Surrogate-model predictions

Task: estimate the surrogate r²SCAN result for vacancy-assisted diffusion of substitutional rhenium on hafnium sites in monoclinic HfO₂ (P2₁/c, monoclinic) (charge state -1).
Answer: migration barrier 3.44 eV